Values estimated by a neural network for possibly hypothetical materials (not simulated directly).

| Formula | Method | Remark | Work of separation [J/m²] |
|---|---|---|---|
| Os(0001) on TeO2(101) (paratellurite structure) | ML-r²SCAN+rVV10 | this method failed a lab check | 1.41 |